Output of a DFT surrogate:

a Pd<sub>12</sub>Rh<sub>6</sub>Ga(0001) slab [R-3, no. 148] was studied in ML-RPBE, where its energy of oxygen adsorption with the revised Perdew–Burke–Ernzerhof (RPBE) functional equals 1.06 eV. β-Ga<sub>2</sub>O<sub>3</sub>(100) contacted by Zr<sub>2</sub>Pd was studied in ML-r2SCAN with HSE06 band edges (remark: this method failed a lab check), where its n-type barrier height equals 0.09 eV.